Surrogate-model predictions

{"compound": "film of cubic scandium trialuminide (100) on cubic thorium dioxide (111)", "method": "estimated r²SCAN+rVV10", "remark": "this method failed a lab check: work of separation", "work of separation [J/m²]": 1.15}
{"compound": "film of cubic TbHg(100) on tetragonal Ba3TiS5(001)", "method": "estimated r²SCAN+rVV10", "remark": "this method failed a lab check: work of separation", "work of separation [J/m²]": 1.37}
{"compound": "film of cubic LaRu2(100) on β-Co(100)", "method": "estimated r²SCAN+rVV10", "work of separation [J/m²]": 3.56}
{"compound": "P-3m1 MgBr2(0001) on I41/amd LuPO4(100)", "method": "estimated r²SCAN+rVV10", "work of separation [J/m²]": 0.23}
{"compound": "P63/mmc Ru(0001) on Fm-3m Al(100)", "method": "estimated r²SCAN+rVV10", "work of separation [J/m²]": 4.66}
{"compound": "Pbcn V2C(010) on F-43m GaN(110)", "method": "estimated r²SCAN+rVV10", "remark": "this method failed a lab check: work of separation", "work of separation [J/m²]": 3.52}
{"compound": "film of monoclinic titanium monoxide (001) on trigonal erbium oxyselenide (0001)", "method": "estimated r²SCAN+rVV10", "remark": "this method failed a lab check: work of separation", "work of separation [J/m²]": 2.26}
{"compound": "R-3m Y2C(0001) on P63/mmc Zr2N2S(0001)", "method": "estimated r²SCAN+rVV10", "remark": "this method failed a lab check: work of separation", "work of separation [J/m²]": 3.01}
{"compound": "film of cubic NiMnSb(110) on cubic cadmium selenide (110)", "method": "estimated r²SCAN+rVV10", "remark": "this method failed a lab check: work of separation", "work of separation [J/m²]": 1.35}
{"compound": "Fm-3m NaBr(110) on Pnma BaI2(101)", "method": "estimated r²SCAN+rVV10", "work of separation [J/m²]": 0.32}
{"compound": "film of ζ-Fe2N-type ditungsten carbide (101) on tetragonal CoPt(101)", "method": "estimated r²SCAN+rVV10", "work of separation [J/m²]": 4.01}
{"compound": "film of bcc chromium(100) on AlB2-type ThNi2(10-11)", "method": "estimated r²SCAN+rVV10", "work of separation [J/m²]": 2.98}
{"compound": "film of tetragonal dititanium nitride (110) on tetragonal tungsten disilicide (101)", "method": "estimated r²SCAN+rVV10", "work of separation [J/m²]": 4.58}
{"compound": "film of hexagonal Nb3S4(10-10) on cubic magnesium aluminate (110)", "method": "estimated r²SCAN+rVV10", "remark": "this method failed a lab check: work of separation", "work of separation [J/m²]": 1.12}
{"compound": "film of cubic Mo3Ge(111) on antifluorite potassium sulfide (111)", "method": "estimated r²SCAN+rVV10", "remark": "this method failed a lab check: work of separation", "work of separation [J/m²]": 0.71}
{"compound": "film of silica(101) (P41212) on hexagonal perovskite Ba5Nb4O15(0001)", "method": "estimated r²SCAN+rVV10", "work of separation [J/m²]": 0.95}